Rough figures, taken from calculations and perturbed at random

polar orthorhombic hafnia, Ca interstitial migration, q = +2 by approximate r²SCAN (remark: r2SCAN's barrier changed by +0.47 eV from the smaller supercell to the larger, so it may not be converged in the cell's size) => migration barrier height along [0 0 1] 2 eV
α-quartz SiO2 [P3221], P on Si's site next to interstitial O by approximate HSE => association energy (energy released on pairing) for ($\mathrm{P_{Si}}$-$\mathrm{O_{i}}$)$^{+}$ formed from $\mathrm{P_{Si}}^{+}$ + $\mathrm{O_{i}}^{0}$ -0.01 eV